Machine-learning estimates, not calculations

With ML-estimated r2SCAN+rVV10, we obtain for a hexagonal MoP (0001)/rhombohedral MgTiO₃ (011̄2) junction (remark: this method failed a lab check: work of separation) an ideal work of separation of 2.3 J m⁻². With ML-estimated r2SCAN+rVV10, we obtain for a cubic ZrRu (110)/hexagonal Nb₂AlC (101̄0) junction an ideal work of separation of 3.3 J m⁻².